formula	space group	theory	predicted bandgap energy [eV]
KLuZnSe3	Cmcm	ML-r²SCAN+rVV10	2.6
orthorhombic Pd15In6Zn5Mg3Y	Pmc21, No. 26	ML-DFT (r2SCAN)	0.0
tetragonal Zn3ScY2	P4/mmm, No. 123	ML-DFT (r2SCAN)	0.0
tetragonal Hg3Sn3Ag2Zn15La4	P4/mmm, No. 123	ML-DFT (r2SCAN)	0.0